Calculated results with some random noise added

| compound | case | theory | remark | result |
|---|---|---|---|---|
| HfO2 | N substituting O and migrating via a O vacancy with charge -1, monoclinic | approximate HSE06 | - | diffusion barrier (along [0 1 0]) 3.22 eV |
| α-Al2O3 | complex of a C atom occupying an O site and Zr at an Al site | approximate HSE06 | C_O–Zr_Al(-2) is lower with its parts further apart; C_O–Zr_Al(-2) has rearranged away from the named sites; the host may rearrange around C_O–Zr_Al(-2); C_O–Zr_Al(-3) has rearranged away from the named sites; the host may rearrange around C_O–Zr_Al(-3) | transition level above valence band (-2/-3) 7.94 eV |